Surrogate-model predictions

[ML-predicted HSE06] alpha-quartz SiO2 [P3221], Nb_Si–V_O complex: complex binding energy (positive if bound) for Nb_Si^• + V_O^× ⇌ (Nb_Si–V_O)^• = 0.83 eV
[ML-estimated HSE06] beta-Si3N4 [P63/m], Be_Si–Ti_Si complex: complex binding energy (positive if bound) for Be_Si′ + Ti_Si^× ⇌ (Be_Si–Ti_Si)′ = 0.19 eV
[surrogate HSE06] indium gallium zinc oxide InGaZnO4 [P2/m], Fe_Zn–Ga_Zn complex, chemically ordered alloy: complex binding energy (positive if bound) for Fe_Zn^• + Ga_Zn^• ⇌ (Fe_Zn–Ga_Zn)^•• = -0.33 eV
[estimated HSE06] 4H-SiC, Al_Si–Pd_C complex: complex binding energy (positive if bound) for Fermi energy at the conduction band edge = -0.67 eV
[ML-estimated HSE06] monoclinic HfO2, La_Hf–Fe_i complex: complex binding energy (positive if bound) for Fermi energy at the conduction band edge = 0.06 eV
[surrogate HSE06] c-In2O3, Ti_In–Ti_In complex: complex binding energy (positive if bound) for Ti_In^• + Ti_In^• ⇌ (Ti_In–Ti_In)^•• = -0.25 eV
[estimated HSE06] Ge, Li_Ge–Si_Ge complex: complex binding energy (positive if bound) for Li_Ge′ + Si_Ge^× ⇌ (Li_Ge–Si_Ge)′ = 0.11 eV
[ML-HSE06] Si2N2O [Cmc21], Li_Si–N_O complex: complex binding energy (positive if bound) for Li_Si′ + N_O^× ⇌ (Li_Si–N_O)′ = 1.54 eV